Calculated results with some random noise added

α-Al2O3, first-neighbour pair formed by Ca on the Al sublattice and Cl on the O sublattice by approximate HSE06 → charge-neutral pair binding energy 7.9 eV
monoclinic HfO2, complex of Si occupying one Hf site and a vacant Hf site at nearest-neighbour separation by approximate HSE06 (remark: the host may rearrange around Si_Hf–v_Hf(0); Si_Hf–v_Hf can rearrange into a lower defect; the host may rearrange around v_Hf(0)) → complex binding energy, Si_Hf(0) + v_Hf(0) → Si_Hf–v_Hf(0) 1.38 eV
wurtzite GaN, one Ca atom in place of a host Ga atom in the first coordination shell of B substituting for Ga by approximate HSE06 → reaction energy gain for B_Ga(0) + Ca_Ga(0) → B_Ga–Ca_Ga(0) 1.09 eV
cubic In2O3, first-neighbour pair formed by F substituting for O and Ge substituting for In by approximate HSE06 → equilibrium binding energy at the host's own trapped hole's level -0.1 eV